Estimated by a model fitted to DFT

compound & theory & remark & result \\
\hline
copper dialuminide (101) [I4/mcm]/Hf$_{3}$Si$_{2}$(111) [P4/mbm] junction & ML-r2SCAN+rVV10 & - & work of separation (WoS) 3.19 J/m^2 \\
AlTi$_{4}$N$_{3}$(0001) [P6$_{3}$/mmc]/gallium(II) sulfide (0001) [P6$_{3}$/mmc] junction & ML-r2SCAN+rVV10 & this method failed a lab check: work of separation & work of separation (WoS) 1.89 J/m^2 \\
yttrium disilicide (001) [I4$_{1}$/amd]/Sr$_{2}$Sn(001) [Pnma] junction & ML-r2SCAN+rVV10 & this method failed a lab check: work of separation & work of separation (WoS) 1.18 J/m^2 \\
lanthanum tristannide (110) [Pm$\bar{3}$m]/AgScSe$_{2}$(10$\bar{1}$0) [P$\bar{3}$m1] junction & ML-r2SCAN+rVV10 & this method failed a lab check: work of separation & work of separation (WoS) 1.23 J/m^2 \\
zirconium disilicide (010) [Cmcm]/molybdenum mononitride (10$\bar{1}$0) [P6$_{3}$mc] junction & ML-r2SCAN+rVV10 & - & work of separation (WoS) 3.36 J/m^2 \\
Pd$_{3}$Te$_{2}$(010) [Cmcm]/CaGa$_{2}$As$_{2}$(10$\bar{1}$4) [R$\bar{3}$m] junction & ML-r2SCAN+rVV10 & this method failed a lab check: work of separation & work of separation (WoS) 1.26 J/m^2 \\
indium(101)/tungsten monoboride (112) (α-MoB structure) & ML-r2SCAN+rVV10 & this method has passed no lab check, and failed one on pairs that react & interfacial cleavage energy 1.87 J/m^2 \\
actinium(100) [Fm$\bar{3}$m]/CuAl(001) [C2/m] junction & ML-r2SCAN+rVV10 & - & work of separation (WoS) 2.68 J/m^2 \\
NdCd(110) [Pm$\bar{3}$m]/Ni$_{3}$Sn$_{4}$(001) [C2/m] junction & ML-r2SCAN+rVV10 & - & work of separation (WoS) 2.14 J/m^2 \\
zinc thioaluminate (110) [Fd$\bar{3}$m]/germanium telluride (110) [Fm$\bar{3}$m] junction & ML-r2SCAN+rVV10 & - & work of separation (WoS) 0.54 J/m^2 \\
TaRu(101) [P4/mmm]/potassium iodide (110) [Fm$\bar{3}$m] junction & ML-r2SCAN+rVV10 & this method failed a lab check: work of separation & work of separation (WoS) 0.61 J/m^2 \\
R-3m Sb2Te3(0001) on P63mc ZnS(0001)A [4H polytype] & ML-r2SCAN+rVV10 & - & work of separation (WoS) 0.47 J/m^2 \\
ruthenium(10$\bar{1}$0) [P6$_{3}$/mmc]/zirconium monotelluride (10$\bar{1}$0) [P$\bar{6}$m2] junction & ML-r2SCAN+rVV10 & - & work of separation (WoS) 2.28 J/m^2 \\
Cu$_{2}$MgSiSe$_{4}$(010) [Pmn2$_{1}$]/thorium(IV) nitride (0001) [R$\bar{3}$m] junction & ML-r2SCAN+rVV10 & - & work of separation (WoS) 1.05 J/m^2 \\
vanadium(100) [Im$\bar{3}$m]/indium fluoride (11$\bar{2}$0) [R$\bar{3}$c] junction & ML-r2SCAN+rVV10 & this method failed a lab check: work of separation & work of separation (WoS) 2.55 J/m^2 \\
Ir$_{3}$Si$_{4}$(100) [Pnma]/lithium fluoride (100) [Fm$\bar{3}$m] junction & ML-r2SCAN+rVV10 & this method failed a lab check: work of separation & work of separation (WoS) 0.35 J/m^2 \\
R-3m PtTe(0001) on I-42d CuBS2(110) & ML-r2SCAN+rVV10 & this method failed a lab check: work of separation & work of separation (WoS) 0.41 J/m^2 \\
Pnma MoGe2(100) on Cmcm TaB(111) & ML-r2SCAN+rVV10 & - & work of separation (WoS) 3.23 J/m^2 \\
gallium antimonide (111)A [F$\bar{4}$3m]/manganese telluride (0001) [P6$_{3}$/mmc] junction & ML-r2SCAN+rVV10 & - & work of separation (WoS) 1.06 J/m^2 \\
gold(001)/lead tungstate (001) (scheelite structure) & ML-r2SCAN+rVV10 & this method failed a lab check: a work of adhesion's change between two substrates & interfacial cleavage energy 0.59 J/m^2 \\
P4/mmm CoPt(001) on P213 CoSi(100) & ML-r2SCAN+rVV10 & - & work of separation (WoS) 3.8 J/m^2 \\
Ba$_{4}$As$_{2}$O(110) [I4/mmm]/CaMg$_{2}$As$_{2}$(0001) [P$\bar{3}$m1] junction & ML-r2SCAN+rVV10 & - & work of separation (WoS) 0.6 J/m^2 \\
Pnma PtGe(001) on I-42d ZnSnP2(100) & ML-r2SCAN+rVV10 & this method failed a lab check: work of separation & work of separation (WoS) 1.42 J/m^2 \\
P63/mmc Ti2AlC(0001) on P-6m2 ZrTe(10-10) & ML-r2SCAN+rVV10 & - & work of separation (WoS) 2.71 J/m^2 \\